Compound; Space group; Case; Functional; Remark; Result
rubidium bromide (100) (Fm-3m)/Rb2CaH4(001) (I4/mmm) junction; -; -; ML-r2SCAN+rVV10 with HSE06 band edges; -; VBM of RbBr relative to Rb2CaH4 -1.3 eV
monoclinic SnBa3Si2O8; No. 5; -; ML-HSE06; without LO-TO splitting; highest phonon wavenumber at q = 0 (without LO–TO splitting) 1001 cm-1
amorphous Mg78S22 oxynitride with 28% N; -; -; ML-r2SCAN; a learned potential made the glass; formation energy -2.3 eV/atom
CsHg2Cl5; P21/m; neutral Hg vacancy, Hg-rich; ML-r2SCAN+rVV10; -; E_f 2.7 eV
orthorhombic Au6Cu5Si(105) slab; No. 71; -; ML-r2SCAN; -; γ_surf 1.1 J m⁻²
orthorhombic cesium tetrabromothallate; No. 19; -; ML-r2SCAN; -; ε_∞ (r2SCAN) 3.5
silicon(001) with an Ag3Sb overlayer, with Mo segregated at the interface; -; -; ML-r2SCAN; -; specific interfacial energy 0.9 J m⁻²
AlAs0.75P0.25/GaAs0.1875Sb0.8125 on In0.3125Ga0.6875P(001); -; -; ML-HSE06 + SOC; this method failed a lab check; CBM of GaAs0.1875Sb0.8125 relative to AlAs0.75P0.25 0.2 eV
glassy Si0.43B0.34Zr0.23O1.696N0.089; -; -; ML-r2SCAN+rVV10; a learned potential made the glass; modulus of elasticity 64 GPa
glassy Al0.61Si0.34B0.05O0.906N0.509; -; -; ML-r2SCAN; a learned potential made the glass; dielectric constant κ (static) 8
palladium(111) coating on fluorite-type thorium dioxide (111); -; -; ML-r2SCAN+rVV10 with HSE06 band edges; -; electron injection barrier 3.1 eV
orthorhombic Pb12Ir3Ni2Zn4; No. 65; -; ML-PBEsol; -; ΔH_f 0.0 eV/atom